Surrogate-model predictions for materials that may not exist.

Task: estimate the ML-r2SCAN result for a LaTe contact on InAlAs2 (110).
Answer: interface energy per unit area 0.16 J m-2

Task: estimate the ML-r2SCAN+rVV10 result for cubic LaH2 (110) grown on orthorhombic Bi2GeO5 (110) (remark: this method failed a lab check).
Answer: separation work 2.31 J m-2

Q: What does ML-r2SCAN give for CrPt2 [Immm]?
A: The estimated electronic band gap is 0.00 eV.

Task: estimate the ML-r2SCAN+rVV10 result for a-Ti0.72Lu0.18Zr0.1O1.206N0.469 (remark: a learned potential made the glass).
Answer: ρ 5.35 g/cc

Q: What does an ML model of the study of a defect (r2SCAN, against HSE06's band edges) give for a Co-for-Ga substitution (CoGa) in GaP [#216] (remark: further charges may be stable)?
A: The mid-gap defect formation energy in the most favourable chemical-potential limit is 1.00 eV.

Q: What does ML-HSE06 give for a Se-for-P substitution (SeP) in Sr2AlGeP [#11] (remark: further charges may be stable)?
A: The (1+/0) defect level above the top of the valence band is 0.65 eV.

Q: What does ML-r2SCAN with HSE06 band edges give for a ScIr contact on InAlAs2 (001) (remark: this method failed a lab check)?
A: The barrier height Φ_Bn is 0.44 eV.

Task: estimate the ML-r2SCAN+D3 result for a-Ge11As11Sb13Se45S20 (remark: a learned potential made the glass).
Answer: energy of formation -0.15 eV per atom

Q: What does ML-r2SCAN with HSE06 band edges give for the H interstitial (H_i) in BVO4 [#14] (under the most favorable growth conditions for the defect) (remark: further charges may be stable)?
A: The formation energy for E_F in the middle of the band gap is 0.16 eV.

Q: What does ML-r2SCAN give for hafnium dissolved at low concentration in fcc Cu?
A: The impurity solution energy relative to its pure element is 0.60 eV.

Task: estimate the ML-r2SCAN result for the (100) face of Cs2Ti4O9 [#12].
Answer: ionization potential 3.90 eV

Q: What does ML-r2SCAN+U give for columbite MnNb2O6?
A: The effective hole mass is 10.1 mₑ.

Task: estimate the ML-r2SCAN result for MgTi2Pt [#71].
Answer: modulus of rigidity 63 GPa

Task: estimate the ML-r2SCAN result for CaMg4CrAu9 [#107].
Answer: unscreened plasma frequency ω_p from the r²SCAN functional 4.85 eV

Task: estimate the ML-r2SCAN result for the (001) surface of RaAu2SnS4 [P1] (from the bulk band edges).
Answer: ionization potential 4.93 eV

Q: What does ML-r2SCAN give for Ca2Al4CuReGe4 [#12]?
A: The electrical resistivity at 300 K is 46.4 micro-ohm cm.

Q: What does ML-r2SCAN give for NaSc(SiO3)2 [R-3]?
A: The effective hole mass is 3.8 mₑ.

Task: estimate the ML-r2SCAN result for B and Ir on each other's sites in Te7Ir12B12 [R-3m] (charge: 0).
Answer: site-exchange energy for two neighboring atoms 3.11 eV

Task: estimate the ML-r2SCAN+rVV10 result for V3O2Te4 [#12].
Answer: bulk elastic modulus 35.9 GPa

Task: estimate the ML-r2SCAN result for MnPt3Ga [#38].
Answer: bare plasma frequency ω_pl 4.17 eV

Task: estimate the ML-r2SCAN+rVV10 with HSE06 band edges result for V (110) on an α-cristobalite-type SiO2 (001) substrate.
Answer: barrier height Φ_Bn 2.88 eV

Q: What does ML-r2SCAN+U give for Ta2Al2Fe2WO14 [#8]?
A: The effective hole mass is 3.6 mₑ.

Task: estimate the ML-HSE06 result for CsAl11O16(OH)2 [#166].
Answer: estimated electronic band gap 6.36 eV

Task: estimate the ML-r2SCAN, without spin-orbit coupling, over all directions result for NdBO3 [#167].
Answer: electron effective mass 1.38 mₑ

Q: What does ML-r2SCAN+rVV10 give for Ti(0001) on Zr-ended CaZrO3(010) (orthorhombic perovskite structure) (remark: this method failed a lab check)?
A: The ideal work of separation (W_sep) is 2.52 J m-2.

Q: What does ML-r2SCAN give for Sc5CN4 [#71]?
A: The modulus of rigidity is 146 GPa.

Task: estimate the ML-r2SCAN+U result for the (001) face of Li2FeMoO4 [#119] (from the bulk band edges).
Answer: ionization potential 3.14 eV

Task: estimate the ML-r2SCAN result for Ba2Y [#69].
Answer: E_form 0.11 eV per atom

Q: What does ML-r2SCAN+rVV10 give for PtSnO [#131]?
A: The modulus of rigidity is 42.7 GPa.

Q: What does ML-r2SCAN+rVV10, quasi-harmonic to first order give for Ti2Ca2B3 [#164]?
A: The direction-averaged linear expansion coefficient α_L(300 K) computed with the r2SCAN functional is 10.0 10⁻⁶/K.

Task: estimate the ML-r2SCAN+rVV10 with HSE06 band edges result for monolayer MoTe2 on Ti3C2Cl2 (remark: this method failed a lab check).
Answer: barrier height Φ_Bn 0.88 eV

Q: What does ML-r2SCAN+rVV10 give for bilayer CoOsSe4 (remark: this method failed a lab check)?
A: The interfacial work of separation is 0.600 J m-2.